Machine-learning estimates

[ML-r²SCAN shifted to the HSE06 gap] Ag2VTeO6 in Pnn2: energy at which direct absorption first reaches 10 per micrometre = 2.82 eV